crystal & space group & theory & result \\
\hline
Ca122 (CaFe₂As₂) & R-3m & ML-PBEsol & intrinsic resistivity at 300 K 81 micro-ohm cm \\
BiInBaSb₄O₁₂ & P-1 & ML-r2SCAN & bulk modulus 70 GPa \\